# Estimates from a network trained on simulations for materials that may not exist (not first-principles results)

We ran ML-r2SCAN meta-GGA on the interface between crystalline Ti and HfSiO4 (remark: a learned potential made the glass; this method failed a lab check) and found that its effective work function is 3.9 eV.
We ran ML-r2SCAN meta-GGA on Be2PN3(100) surface in Cmc2_1 and found that its ionization potential is 6.7 eV.
We ran ML-r2SCAN meta-GGA on largely disordered Hf3Ca on amorphous HfSiO4 (remark: a learned potential made the glass; this method failed a lab check) and found that its effective work function is 3.6 eV.
When VPd3 in contact with ZnTe(001) is calculated with ML-r2SCAN meta-GGA, the energy per unit interface area is 0.6 J m⁻².
We ran ML-r²SCAN, quasi-harmonic to first order on Ru3Ga7Mn18Sm3C in P4/mmm and found that its direction-averaged linear expansion coefficient αL(300 K) computed with the r2SCAN functional is 12 10⁻⁶/K.
When single-layer WS2 supported on As(0001) is calculated with ML-r²SCAN+rVV10, the work of adhesion W_adh for rigid separation is 0.3 J m⁻².
When the interface between Pb(111) and BaO-terminated BaSnO3(001) is calculated with ML-r²SCAN+rVV10 with HSE06 band edges, the electron injection barrier is -0.1 eV.
When Ru3UB2 in P6/mmm is calculated with ML-r2SCAN meta-GGA, the ΔHf is -0.5 eV atom⁻¹.
When CoMnSi(10-12) surface in P6_3/mmc is calculated with ML-r2SCAN meta-GGA, the surface energy per unit area is 1.8 J m⁻².
When Ga2Au3Pt(201) surface in P4/mmm is calculated with ML-r2SCAN meta-GGA, the surface energy per unit area is 0.8 J m⁻².
We ran ML-r2SCAN meta-GGA on Mg2SbON2 in P-1 and found that its modulus of rigidity is 81 GPa.
When the junction between GaAsSb (Sb content 81.25%) and Al0.75Ga0.25As0.0625Sb0.9375, coherently strained to (110)-oriented InAs is calculated with ML-HSE06 with spin–orbit coupling (remark: this method failed a lab check), the conduction band offset of Al0.75Ga0.25As0.0625Sb0.9375 with respect to GaAs0.1875Sb0.8125 is 0.7 eV.
We ran ML-r2SCAN meta-GGA on PtBeMgO4 in Pnma and found that its incompressibility is 184 GPa.
When VSi2 on diamond(110) is calculated with ML-r2SCAN meta-GGA, the energy per unit interface area is 4.1 J m⁻².
When Ta and Mo on each other's sites in MnMoTa in Cmcm (charge: 0) is calculated with ML-r2SCAN meta-GGA, the energy cost of swapping two nearby atoms is 0.0 eV.
We ran ML-r²SCAN+rVV10 with HSE06 band edges on FeSe2(010) [Pnnm]/PtAs2(110) [Pa-3] and found that its valence band offset of FeSe2 with respect to PtAs2 is -0.1 eV.